{"formula": "GaGeTe(0001)/orthorhombic BaTiO3(010) stack", "xc": "ML-r2SCAN+rVV10", "interfacial dipole energy [eV]": 0.05}